At the ML-r2SCAN + SOC level, Cs<sub>3</sub>CaHAs<sub>2</sub>O<sub>8</sub> (C2/m) shows a r2SCAN band gap with spin-orbit coupling of 4.76 eV.